The following values are all machine-learning estimates of the named functional's results, rather than calculations or measurements. Some random noise has been added.

The estimated HSE06 value of the defect binding energy (pair and separate parts all uncharged, positive means bound) for the Al-on-Si substitution as a nearest neighbour of the Au_Ge substitutional defect in SiGe is 0.66 eV.
The estimated r2SCAN number for the segregation energy (energy change on moving the dopant from inside the semiconductor to its most stable interface site) of the Nb_i defect at the buried interface of ErSi-covered Ge(110) (remark: an idealized interface) is -2.8 eV.
We report the estimated HSE06 neutral binding energy (referenced to the two isolated neutral defects, positive if pairing is favoured) for a substitutional Mo atom directly beside Re on the Ge sublattice in germanium as 1.6 eV.
In the case of Pt at a site normally held by Ga as a nearest neighbour of Te at a site normally held by As in InGaAs2, the defect-pair binding energy (all species neutral, positive for attraction) from estimated HSE06 is 0.4 eV.
The estimated r2SCAN+rVV10 prediction for the relaxed separation energy per unit area of the Mo(110)/Mo-ended cubic perovskite-type SrMoO3(001) interface with 12.7 Cl atoms per square nanometre (remark: this method has passed no lab check, and failed one on pairs that react) is about 2.1 J/m².
If you need the defect binding energy (pair and separate parts all uncharged, positive means bound) for SiGe (F-43m) with the Bi_Si substitutional defect sitting right next to one B atom in place of a host Ge atom, estimated HSE06 gives 1.68 eV.
